Please note that all values here are machine-learned estimates of the indicated method's results, not actual calculations or measurements. Some random noise has been added.

Checked the estimated hybrid DFT (HSE06) neutral-state binding energy for a single Sc atom replacing Mo next to a single Mo vacancy in monolayer MoSe2 and got 0.74 eV.
We report the estimated hybrid DFT (HSE06) E$_{bind}$ (positive if bound) for neutral pair from neutral constituents for a complex of a Ti interstitial and a missing O atom in hexagonal La$_2$O$_3$ as 1.5 eV.
Estimated hybrid DFT (HSE06) binding energy (positive if they attract) (between neutral defects) for the Hfᵢ–Be_B center in cubic BAs (F4̄3m): 2.44 eV.
Q: What is the estimated hybrid DFT (HSE06) binding energy (positive if they attract) (between neutral defects) for N on O's site next to Si on In's site in bixbyite In2O3 (Ia-3)? A: 2.2 eV.
Estimated hybrid DFT (HSE06) predicts the binding energy of the complex for neutral defects (energy cost of separating the pair) for oxygen substituting for selenium paired with an interstitial titanium atom in 2H-WSe2 to be 1.1 eV.
